Predictions of a model fitted to DFT for possibly hypothetical materials (not first-principles results).

1. Mg2Be7Nb6O24 in Cc: ML-r²SCAN electron band mass 4.0 mₑ